Machine-learning estimates (not first-principles results)

When In0.625Ga0.375As/In0.5625Ga0.4375As on InP(001) is calculated with ML-HSE06 + spin-orbit coupling (remark: this method failed a lab check), the conduction band discontinuity ΔEc (positive if higher in In0.5625Ga0.4375As) is 0.1 eV. When Y in dilute solid solution in face-centered cubic Pd is calculated with ML-r²SCAN, the heat of solution with respect to the pure elemental solute is -3.4 eV.